These calculated values have been blurred a little, so none is exact.

Note on a substitutional B impurity (Al or Ga site) at the Al₀.₂₅Ga₀.₇₅N/GaN(0001) interface (0.71×10¹⁴ per cm²): shift of the VBO and CBO (Al₀.₂₅Ga₀.₇₅N − GaN) with approximate r2SCAN is 0.0 eV.
We consider the Sn(Ga)–Va(Ga) complex in β-gallium oxide (remark: Sn_Ga–v_Ga can rearrange into a lower defect; v_Ga can rearrange into a lower defect), for which the approximate HSE06 E_bind (positive means attraction) for neutral pair from neutral constituents is about 3.75 eV.
If you need the bulk-to-interface segregation energy ΔE_seg (Si₀.₅Ge₀.₅ bulk reference) for Tl in place of Ge or Si at the interface of Si0.5Ge0.5 on Si(111) (1.95×10¹⁴ per cm²) (remark: the alloy is an ordered stand-in), approximate r2SCAN gives about 0.04 eV.
Note on the Ag(Cd)–Hᵢ complex in cubic cadmium telluride: E_bind (positive means attraction) for neutral pair from neutral constituents with approximate HSE06 is about 2.03 eV.
As for the Va(Be)–Va(Be) complex in bromellite (beryllium oxide) (remark: v_Be–v_Be(-3) may not be converged; v_Be–v_Be can rearrange into a lower defect), the trap level E_t − E_v (3-/2-) with approximate HSE06 comes out at 2.5 eV.
Note on As for Si in plane 2 (site 4, with 1 Ni, 2 Ge and 2 Si as neighbours) at a contact of amorphous Ni0.50(Si,Ge)0.50 on Si0.5Ge0.5, sample 4: segregation energy ΔE_seg vs. bulk with approximate r²SCAN (Ansatz, on VASP's structure) is -1.08 eV.
Density functional theory with approximate HSE06 puts the metastable trap depth E_c − E_t (3-/2-) for the B(Si)–Ge(Si) complex in β-silicon nitride (P6₃/m, No. 176) (remark: some electrons of B_Si–Ge_Si(-3) may be the host's own) at 1.07 eV.
